Q: What does ML-r2SCAN+U give for SrCoF$_{4}$ (#88) (remark: without LO-TO splitting)?
A: The highest-frequency Γ mode without LO–TO splitting is 458 cm-1.

Q: What does ML-r2SCAN+rVV10 with HSE06 band edges give for cubic GaN(110) contacted by D03 LaMg$_{3}$(100) (remark: this method failed a lab check)?
A: The φ$_{Bn}$ is 0.9 eV.

Q: What does ML-r2SCAN+rVV10 with HSE06 band edges give for P-AuBr(001) contacted by orthorhombic TiGe$_{2}$(010) (remark: this method failed a lab check)?
A: The φ$_{Bn}$ is 1.3 eV.

Q: What does an ML model of the study of adsorption in HSE06+D4 (starting from r2SCAN+rVV10's structures) give for the (102) face of HgZn$_{3}$Te$_{4}$ (#121)?
A: The energy of adsorption of sulfur from D4-corrected HSE06 is 0.5 eV.

Q: What does ML-r2SCAN+rVV10 with HSE06 band edges give for ML SnSe/Pb(111) (remark: this method failed a lab check)?
A: The φ$_{Bn}$ is 0.6 eV.

Task: estimate the ML-r2SCAN result for the (010) face of Cs$_{2}$MnTe$_{2}$ (#72).
Answer: ionization potential 3.3 eV

Q: What does ML-r2SCAN+rVV10 give for HgCd$_{3}$Te$_{4}$ (#215)?
A: The κ$_{L}$ (avg., isotopically pure, 300 K, r2SCAN-BTE) is 1.3 W m-1 K-1.

Task: estimate the ML-r2SCAN with HSE06 band edges result for Pd$_{3}$Pb in contact with AlN(10$\bar{1}$0) (remark: this method failed a lab check).
Answer: φ$_{Bn}$ 3.3 eV

Task: estimate the ML-r2SCAN+rVV10 result for amorphous Al31Te69 (remark: a learned potential made the glass).
Answer: formation energy per atom -0.3 eV atom⁻¹

Q: What does ML-r2SCAN+rVV10 give for the Os(0001)/Al-terminated 211 MAX-structured Ti$_{2}$AlN(0001) interface (remark: this method failed a lab check)?
A: The reversible work per unit area to separate the interface into two free surfaces is 4.8 J m-2.

Q: What does ML-r2SCAN+rVV10 with HSE06 band edges give for a tetragonal InGaAs$_{2}$(100) [zincblende (110)]/rhombohedral SrCN$_{2}$(01$\bar{1}$2) stack?
A: The valence band step from SrCN$_{2}$ to InGaAs$_{2}$ is 2.0 eV.

Q: What does ML-r2SCAN give for largely disordered Hf$_{3}$Ca on a HfO$_{2}$ substrate (remark: a learned potential made the glass; this method failed a lab check)?
A: The gate electrode EWF is 3.4 eV.

Task: estimate the ML-r2SCAN result for Na$_{2}$AlSi$_{3}$ON$_{5}$ (#144).
Answer: formation energy -1.5 eV atom⁻¹

Q: What does ML-r2SCAN+U give for BaWF$_{7}$ (#14)?
A: The hole effective mass m$_{h}$* is 29 m0.

Task: estimate the ML-r2SCAN+rVV10 result for the Tl(0001)/antifluorite-structured Li$_{2}$O(110) interface (remark: this method failed a lab check).
Answer: reversible work per unit area to separate the interface into two free surfaces 0.6 J m-2

Task: estimate the ML-r2SCAN+rVV10 result for ML phosphorene/Mo(111).
Answer: unrelaxed interfacial cleavage energy 5.6 J m-2

Task: estimate the ML-r2SCAN+rVV10 with HSE06 band edges result for ML TiS$_{3}$/Cu(100) (remark: this method failed a lab check).
Answer: φ$_{Bn}$ 0.2 eV

Task: estimate the ML-r2SCAN+D4 result for ZrRb$_{2}$Te$_{6}$ (#166).
Answer: modulus of rigidity 9 GPa

Task: estimate the ML model of a learned potential result for glassy Te-As (14 at.% As, balance Te).
Answer: mass density ρ$_{m}$ 5.8 g cm⁻³

Q: What does ML-r2SCAN+rVV10 give for vanadium pentachloride (#2)?
A: The bulk modulus is 14 GPa.

Q: What does ML-r2SCAN give for glassy silicon aluminum calcium oxide (Si$_{0.49}$Al$_{0.29}$Ca$_{0.22}$O$_{1.635}$) (remark: a learned potential made the glass)?
A: The total dielectric constant (electronic + ionic) is 6.8.

Task: estimate the ML-r2SCAN+U result for SrMnWO$_{6}$ (#149).
Answer: estimated VBM–CBM gap 2.6 eV

Q: What does ML-r2SCAN+rVV10 with HSE06 band edges give for P-3m1 Ba5Nb4O15(0001) on Fd-3m Ge(100)?
A: The valence band step from Ge to Ba$_{5}$Nb$_{4}$O$_{15}$ is -3.6 eV.

Task: estimate the ML-r2SCAN+rVV10 result for PtSe$_{2}$O$_{5}$ (#15) (temp. 300 K).
Answer: isotopically pure κ$_{ph}$ 4 W m-1 K-1